Estimated by a model fitted to DFT

| compound | theory | remark | work per unit area to separate the interface into two free surfaces [J/m^2] |
|---|---|---|---|
| KCuO₂ (110) covered by NbSe₂ (0001) | ML-r2SCAN+rVV10 | this method failed a lab check: work of separation | 0.29 |
| CoSi (111) covered by LuIr₂ (111) | ML-r2SCAN+rVV10 | - | 4.03 |
| ScAlN₂ (100) [wurtzite (11-20)] covered by RbLaS₂ (101̄4) | ML-r2SCAN+rVV10 | - | 0.87 |
| I4/mcm W5Si3(101) on Pnma Co2Si(001) | ML-r2SCAN+rVV10 | - | 4.36 |
| KI (100) covered by Ga₂AsP (001) [zincblende (100)] | ML-r2SCAN+rVV10 | - | 0.28 |
| Al (111) covered by RuB₂ (001) | ML-r2SCAN+rVV10 | - | 4.11 |
| InSb (110) covered by CdZnTe₂ (112) [zincblende (110)] | ML-r2SCAN+rVV10 | - | 0.91 |
| CaO (100) covered by MgTe₂ (110) | ML-r2SCAN+rVV10 | - | 0.42 |
| CsCuO (110) covered by Nb (110) | ML-r2SCAN+rVV10 | this method failed a lab check: work of separation | 0.44 |
| Fm-3m ScSe(100) on Pm-3m HoMg(100) | ML-r2SCAN+rVV10 | - | 1.75 |
| Nb₂C (100) covered by Ti₂AlN (0001) | ML-r2SCAN+rVV10 | - | 3.62 |
| Mo₅Si₃ (110) covered by Mo₃Si (110) | ML-r2SCAN+rVV10 | - | 5.18 |